Predictions of a model fitted to DFT (not calculations)

When AuPdPt2Rh2 (P4/mmm) is calculated with ML-DFT-r2SCAN, the resistivity times mean free path is 6.7 ×10⁻¹⁶ Ω m².
When F9FeMgW (C2/m) is calculated with ML-r2SCAN+U+rVV10, the distance to the next valence band of its spin is 0.141 eV.